Estimates from a network trained on simulations for known or invented materials (not calculations).

Q: What does ML-r2SCAN+rVV10 with HSE06 band edges give for the Cu (111)–1L SnS interface (remark: this method failed a lab check)?
A: The Schottky barrier Φn is 0.90 eV.

Q: What does ML-r2SCAN+rVV10 with HSE06 band edges give for the Pd (110)–1L ZrNCl interface (remark: this method failed a lab check)?
A: The Schottky barrier Φn is 0.14 eV.

Task: estimate the ML-r2SCAN+rVV10 with HSE06 band edges result for the Cu (100)–1L TiS3 interface (remark: this method failed a lab check).
Answer: Schottky barrier Φn 0.20 eV

Task: estimate the ML-r2SCAN+rVV10 with HSE06 band edges result for monolayer HfS2 on TiSe2 (remark: this method failed a lab check).
Answer: Schottky barrier Φn 0.58 eV

Q: What does ML-r2SCAN+rVV10 with HSE06 band edges give for the Au (100)–1L SnS2 interface (remark: this method failed a lab check)?
A: The Schottky barrier Φn is 0.18 eV.

Q: What does ML-r2SCAN+rVV10 with HSE06 band edges give for the Ni (111)–1L WSi2N4 interface (remark: this method failed a lab check)?
A: The Schottky barrier Φn is 0.78 eV.

Task: estimate the ML-r2SCAN+rVV10 with HSE06 band edges result for the VN (100)–1L SnS interface (remark: this method failed a lab check).
Answer: Schottky barrier Φn 0.60 eV

Task: estimate the ML-r2SCAN+rVV10 with HSE06 band edges result for monolayer ZrS2 on NbC(100) (remark: this method failed a lab check).
Answer: Schottky barrier Φn 0.31 eV